Estimates from a network trained on simulations for known or invented materials (not first-principles results)

Calculations on ordered BeSn0.5Si0.5As2 (space group I-4) (for T = 300 K) with ML-DFT (r2SCAN) yield a four phonon percent of heat carrying phonons scattering of 6.4.